These calculated values have been blurred a little, so none is exact.

The approximate r2SCAN result for the segregation energy at the deepest site of Bi in Au at 750 K is -0.79 eV.
For a system consisting of Al for Si in plane 2 (site 1, with 2 Ge and 2 Si as neighbours) at a contact of amorphous Ti0.50(Si,Ge)0.50 on Si0.5Ge0.5, wide sample 7, the approximate HSE06 with spin–orbit coupling segregation energy from the bulk is about -0.9 eV.
Our approximate r2SCAN+rVV10 with HSE06 band edges estimate of the hole barrier from the lower sheet into the upper for the PtTeS/PtSeTe vdW heterojunction (remark: unreliable, as it has next to no gap; this method failed a lab check: barrier for holes) is 0.70 eV.
Estimated segregation energy at the deepest site for Mg-doped Ni at 600 K (approximate r2SCAN): about -0.48 eV.
With approximate r2SCAN (VASP, relaxed), the shift of the electron barrier for the P-doped a-Ti<sub>0.62</sub>(Si,Ge)0.38/Si<sub>0.5</sub>Ge<sub>0.5</sub> contact (sample 2, dopant on Ge site 2 of the film, next to 4 Ti, 1 Ge and 1 Si) is -0.12 eV.
Approximate HSE06 puts the segregation energy (from the interior of Si) for a substitutional Sb impurity (Ge or Si site) at the Ge-on-Si(110) interface (1.59×10¹⁴ per cm²) at 0.0 eV.
[approximate r2SCAN+rVV10 with HSE06 band edges] The hole barrier for P6/mmm SrAg5(10-10) on I4/mmm Bi2O2Se(112) (remark: this method failed a lab check: a barrier's change between two metals on one substrate) is about 1.44 eV.
